* hexagonal RaH2 in P6_3/mmc: ML-r2SCAN electron band mass 0.51 m_0
* monoclinic Ag3Sn7C2O22 in Pm: ML-r2SCAN static dielectric constant 13.4
* rhombohedral HfSnNb2(PO4)6 in R3: ML-r2SCAN shear modulus G 43.4 GPa
* amorphous zinc silicon magnesium tin oxide (Si/(Zn+Si+Mg+Sn) = 0.22, Mg/(Zn+Si+Mg+Sn) = 0.22, Sn/(Zn+Si+Mg+Sn) = 0.14): ML-r2SCAN+rVV10 (remark: a learned potential made the glass) elastic modulus 101 GPa
* hexagonal TaVGeC(10-10) surface in P6_3mc: ML-r2SCAN fluorine adsorption energy calculated with the r²SCAN functional -1.74 eV
* orthorhombic YPrCd2(010) surface in Cmcm: ML-RPBE adsorption energy of atomic hydrogen at the GGA-RPBE level -0.41 eV
* orthorhombic Ag2MgSi in Pmm2: ML-r2SCAN plasma energy ħω_p 5.80 eV
* orthorhombic ZrSn2Te2S2 in Pbam: ML-r2SCAN+rVV10 hole effective mass mp* 0.44 m_0
* tetragonal Ga6GeSe6 in I-4: ML-r2SCAN static dielectric constant 11.7
* tetragonal LaCuOS in P4/nmm, fluorine substituting for oxygen, in the growth limit that most favours this defect: ML-r2SCAN with HSE06 band edges (remark: further charges may be stable) defect formation energy at mid-gap 0.76 eV
* monoclinic Sc3Y4N8 in C2/m: ML-r2SCAN shear modulus G 91 GPa
* Mg2BeZn4CdSe4S4 in P-1: ML-HSE06 with spin-orbit coupling where it matters, averaged at 300 K, over all directions direction-averaged hole mass from HSE06 0.88 m_0
* SnB4O7 in Pmn21, N on Sn's site: ML-DD-RSH-CAM (remark: further charges may be stable) E(1+/0) - E_VBM 1.42 eV
* orthorhombic RbCaCl3 in Pnma, chlorine self-interstitial: ML-HSE06 (remark: further charges may be stable) E(1+/0) - E_VBM 1.64 eV
* β-Ga1.5In0.5O3/β-In0.5Al0.5GaO3 interface on β-Al1.25In0.25Ga0.5O3(001): an ML model of a dielectric-dependent hybrid + spin-orbit coupling (remark: this method failed a lab check) conduction band offset of β-Al0.5In0.5GaO3 with respect to β-In0.5Ga1.5O3 0.30 eV
* AlSb0.6875As0.3125/Al0.4375In0.5625As interface on InP(001): ML-HSE06 + spin-orbit coupling (remark: this method failed a lab check) valence band offset of AlAs0.3125Sb0.6875 with respect to In0.5625Al0.4375As 0.45 eV
* CoZr(PO4)2 in P21/m: ML-r2SCAN+U electron band mass 21.7 m_0
* CsNaLiFeO3 in Cc, Na vacancy: an ML model of the study of a defect (r2SCAN, against HSE06's band edges, with one trapped carrier's self-interaction removed) (remark: further charges may be stable) defect formation energy at mid-gap under the most favorable growth conditions 0.17 eV
* monoclinic CaZn8Hg3Te12 in P2_1, tellurium self-interstitial: ML-r2SCAN+rVV10 with HSE06 band edges (remark: further charges may be stable) E(1+/0) - E_VBM 0.29 eV
* Pb3Nb on amorphous HfO2: ML-r2SCAN (remark: a learned potential made the glass) ideal work of separation with unrelaxed surfaces 0.30 J/m²
* tetragonal RbIn5Te8 in I-4m2: ML-r2SCAN+rVV10 electron band mass 0.206 m_0
* monolayer ZrSe3 on Zn(10-10): ML-r2SCAN+rVV10 work of separation without relaxation 0.66 J/m²
* orthorhombic Co2MnO3 in Cmc2_1: ML-HSE06+D3 estimated bandgap energy 2.23 eV
* Xe(110) on GeSe(001): ML-r2SCAN+rVV10 with HSE06 band edges valence band offset of Xe with respect to GeSe -3.17 eV